Estimates, from a fitted model

# ML-estimated volume per atom [Å³ per atom]; ML-estimated θ_D [kelvin]; ML-estimated thermal conductivity κ [W/mK]; ML-estimated heat of formation [eV per atom]
potassium manganese fluoride (K3MnF6): 16.37, 314, 1.71, -3.01
BaSr0.9Ca0.1GeS4: 26.2, 236, 0.97, -1.68
monoclinic Bi5EuO10Zn (P2_1/c, no. 14): 15.38, 252, 1.34, -1.68
Lu2ZnS4 (Fd-3m): 22.5, 275, 3.04, -1.90
EuLi4C6B2Rh7: 11.91, 357, 9.1, -0.29
CoHO9Sr2V2: 12.43, 401, 1.63, -2.48
Sr0.32Ba3.68NaMo2N7: 18.57, 291, 2.00, -0.91
Hg3N4: 18.79, 146, 2.60, 0.41
ClF5H3I6N: 22.9, 126, 0.70, -0.61
Nd2Cd3Cu9P7: 16.30, 293, 7.6, -0.48
La5As4Ni4Cl2O4: 18.49, 250, 2.26, -2.10
potassium tungsten nitride (K3WN3): 20.1, 252, 2.25, -0.54
Er0.2Yb1.8Se3O12: 14.88, 294, 2.75, -1.77
Cd2N2Sr: 16.16, 351, 6.8, -0.28
BaCClNO: 18.82, 236, 1.37, -1.82
BaGeI4: 41.7, 124, 0.333, -1.11
H5PbC2SeN6Cl: 12.65, 222, 1.15, 0.01
CsEu3H3MnO10: 13.61, 270, 1.97, -2.31
InPSe2Te: 27.3, 158, 0.89, -0.30
Cs2O14P4Zn3: 16.06, 291, 1.63, -2.44
calcium barium hydride (Ca0.7Ba0.3H2): 13.90, 404, 3.45, -0.62
holmium chromium silicide (HoCrSi): 18.49, 330, 5.2, -0.58
monoclinic Ce3IrS0.06O7.94 (P2_1/m, no. 11): 13.05, 376, 4.46, -3.03
lanthanum nickel oxide (La3Ni4O4): 15.12, 306, 5.7, -2.04
Ba2VGa5SnSe13: 26.5, 208, 0.57, -1.03
Cu2ISe4: 25.1, 183, 1.36, -0.18
C6DyN9: 14.78, 325, 5.2, 0.00
GaH2LiO5Si: 10.71, 477, 3.49, -2.23
Ca2Dy5H2ClO10: 13.55, 380, 1.70, -3.32
europium iridium boride (Eu2Ir14B): 15.88, 288, 19.8, -0.21
Gd4Ge3Te12 (P21/c): 30.7, 178, 0.81, -0.89
technetium tetrafluoride: 13.06, 291, 2.76, -2.28